A fitted model's guesses for materials that may not exist (not simulated directly):

Calculations on Ge$_{13}$As$_{14}$Sb$_9$Te$_{64}$ glass (at.%) with ML-r²SCAN+rVV10 (remark: a learned potential made the glass) yield an energy of formation from the elements of 0.07 eV atom⁻¹.
Calculations on Ga$_{48}$Ge$_{15}$B$_{37}$ glass (at.%) with ML-r2SCAN (remark: a learned potential made the glass) yield an energy of formation from the elements of 0.22 eV atom⁻¹.